Machine-learning estimates for possibly hypothetical materials:

KTiO(AsO4) in Pnma, No. 62; ML-r2SCAN; electron effective mass: 5.4 electron masses
ZnGa4P4S in Cm; ML-r2SCAN; estimated band gap: 1.88 eV
hexagonal tantalum diboride (0001)/trigonal magnesium antimonide (10-11) junction; ML-r2SCAN+rVV10 (remark: this method failed a lab check); work of separation: 2.05 J/m²
amorphous Sr61Fe16Mo23; ML-r2SCAN (remark: a learned potential made the glass; the modulus is about 15% above a fully relaxed glass's); Young's modulus: 21.6 GPa
amorphous 83.9SiO2–9.3GeO2–3.6In2O3–3.1ZrO2 (mol%); ML-r2SCAN with HSE06's shift (remark: a learned potential made the glass; this method failed a lab check); estimated Tauc gap: 5.74 eV
Zn2Ge3O8 in Cmc2_1, No. 36, 300 K; ML-r2SCAN; isotopically pure lattice thermal conductivity: 11.0 W/(m K)
(10-11) MgSbS3 surface in R-3, No. 148; ML-r2SCAN+rVV10; ionization energy: 5.67 eV
LiCuGe in P-6m2, No. 187; ML-PBEsol; phonon-limited resistivity at 300 K: 12.2 μΩ cm
Li3Y4RhSe4O12 in C2/m; ML-HSE06; estimated band gap: 2.60 eV
V4Os3 in I4/mmm, No. 139; ML-r2SCAN; formation energy: -0.33 eV per atom
CsZr6O2N7 in C2/m, No. 12; ML-r2SCAN+rVV10; bulk modulus: 86 GPa
a-Ge40Te37W23; ML-r2SCAN+rVV10 (remark: a learned potential made the glass); formation energy: 0.11 eV/atom
a-As15Ga17Ge35S33; an ML model of a learned potential; density: 4.11 g/cm³
La2MgGa8Au11 in Pm, No. 6; ML-r2SCAN; formation energy: -0.47 eV per atom
R-3m Y2C(0001) on Fm-3m Pt(111); ML-r2SCAN+rVV10 (remark: this method failed a lab check); work of separation: 4.83 J/m²
amorphous Fe81P13Zr6; ML-r2SCAN (remark: a learned potential made the glass); formation energy: -0.08 eV/atom
Li2GeS3 in Cc, No. 9, germanium antisite on the lithium site, at the chemical potential limit most favorable to the defect; ML-r2SCAN with HSE06 band edges (remark: further charges may be stable); formation energy with Fermi level in mid gap: 1.26 eV
C in Ru at 850 K; ML-r2SCAN; free energy of segregation to grain boundaries: -1.04 eV
amorphous In77Co17Hf6 oxide; ML-r2SCAN+rVV10 (remark: a learned potential made the glass); density: 6.94 g/cm³
tetragonal Ti4O5(100)/tetragonal BST50(110) [perovskite (100)] junction; ML-r2SCAN+rVV10 (remark: this method failed a lab check); work of separation: 2.59 J/m²
amorphous Bi37As35Se28; ML-r2SCAN with HSE06's shift (remark: a learned potential made the glass; this method failed a lab check); estimated Tauc gap: 0.85 eV
NaSrBi in Pnma, No. 62; ML-r2SCAN, quasi-harmonic to first order; mean linear thermal expansion at 300 K by r2SCAN: 20.4 10⁻⁶/K
Ce2N2Te in I4/mmm, No. 139, neutral cerium vacancy, Ce-rich; ML-r2SCAN; formation energy: 8.49 eV
B9H7CrS3 in P-1, No. 2; ML-r2SCAN+rVV10; electron effective mass: 4.2 electron masses
BaAgW2O8 in P-1, No. 2; ML-r2SCAN; estimated band gap: 0.49 eV
ZnTa2O6 in Pnma, neutral O vacancy, O-rich; ML-r2SCAN; formation energy: 5.72 eV
Sn0.09375Ge0.90625–Si0.25Ge0.6875Sn0.0625 heterointerface, (001) orientation, at the in-plane lattice constant of Ge; ML-HSE06 with spin–orbit coupling (remark: this method failed a lab check); hole barrier from the first layer into the second: 0.30 eV
(001) Rh7Bi4Te4 surface in C2/m, No. 12; ML-RPBE; adsorption energy of CO by RPBE: -1.01 eV
LiAlSiO4 in I-4, No. 82; ML-HSE06; formation energy: -2.90 eV per atom
BeZnSn2As4 in I-4, No. 82, tin vacancy; ML-HSE06 (remark: further charges may be stable); transition level above valence band (+1/0): 0.03 eV
Hg0.0625Cd0.9375S0.75Te0.25–cadmium selenide heterointerface, (110) orientation, at the in-plane lattice constant of In0.125Al0.875Sb; ML-HSE06 with spin–orbit coupling (remark: this method failed a lab check); electron barrier from the first layer into the second: 0.01 eV
MgAg3Al3 in R-3, No. 148; ML-r2SCAN; estimated band gap: 0.00 eV